Surrogate-model predictions

ML-estimated r²SCAN+rVV10 run on trigonal barium zincate (10-10) on top of orthorhombic barium germanate (001) finished: work of separation = 1.1 J/m²
ML-estimated r²SCAN+rVV10 run on orthorhombic YGe3 (001) on top of trigonal Ge2As2Te5 (0001) (remark: this method failed a lab check: work of separation) finished: work of separation = 0.8 J/m²
ML-estimated r²SCAN+rVV10 run on C40 niobium digermanide (10-10) on top of tetragonal PdHg (110) finished: work of separation = 2.3 J/m²
ML-estimated r²SCAN+rVV10 run on tetragonal Cr5B3 (101) on top of hexagonal Ta2GaC (0001) finished: work of separation = 5.8 J/m²
ML-estimated r²SCAN+rVV10 run on hexagonal LaCu2 (10-11) on top of cubic yttrium monoselenide (100) finished: work of separation = 1.3 J/m²
ML-estimated r²SCAN+rVV10 run on cubic LaCd (100) on top of tetragonal tin(IV) fluoride (001) (remark: this method failed a lab check: work of separation) finished: work of separation = 4.8 J/m²
ML-estimated r²SCAN+rVV10 run on Im-3m V(110) on P4/mmm K2PtCl4(100) (remark: this method failed a lab check: work of separation) finished: work of separation = 1.3 J/m²
ML-estimated r²SCAN+rVV10 run on tetragonal yttrium disilicide (001) on top of hexagonal tungsten disulfide (0001) (remark: this method failed a lab check: work of separation) finished: work of separation = 0.3 J/m²
ML-estimated r²SCAN+rVV10 run on cubic zinc selenide (110) on top of monoclinic lanthanum tantalate (001) finished: work of separation = 0.7 J/m²
ML-estimated r²SCAN+rVV10 run on tetragonal cadmium tin phosphide (110) on top of tetragonal Cu2HgSiTe4 (110) finished: work of separation = 0.9 J/m²
ML-estimated r²SCAN+rVV10 run on F-43m InSb(110) on C2/c LuNbO4(110) finished: work of separation = 0.4 J/m²
ML-estimated r²SCAN+rVV10 run on strontium (111) on top of hafnium germanate (112) (remark: this method failed a lab check: a work of adhesion's change between two substrates) finished: work of separation = 2.5 J/m²
ML-estimated r²SCAN+rVV10 run on fcc cobalt (111) on top of hexagonal indium nitride (0001)A (remark: this method failed a lab check: work of separation) finished: work of separation = 2.9 J/m²
ML-estimated r²SCAN+rVV10 run on Fd-3m MgCu2(111) on R-3c Ti2O3(01-12) finished: work of separation = 1.5 J/m²
ML-estimated r²SCAN+rVV10 run on fcc rhodium (100) on top of tetragonal barium hydride iodide (001) (remark: this method failed a lab check: work of separation) finished: work of separation = 1 J/m²
ML-estimated r²SCAN+rVV10 run on P63/mmc Tm(10-11) on Pm-3m LuMg(110) finished: work of separation = 2.1 J/m²